Learned estimates of DFT results for materials that may not exist (not calculations):

ML-r2SCAN+rVV10 shifted to the HSE06 gap gives CsRb₃Br₄ (I4/mmm) a long-wavelength limit of the optical refractive index n∞ of 1.61.

ML-r2SCAN+rVV10 shifted to the HSE06 gap predicts that SnLaCsBr₆ (P312) has a long-wavelength limit of the optical refractive index n∞ of 1.83.

ML-r2SCAN+rVV10 shifted to the HSE06 gap predicts that Ba2Ca2Sb2O (P63/mmc) has a long-wavelength limit of the optical refractive index n∞ of 2.83.

ML-r2SCAN+U+rVV10 shifted to the HSE06 gap gives FeRbCl₄ (P31c) a long-wavelength limit of the optical refractive index n∞ of 1.73.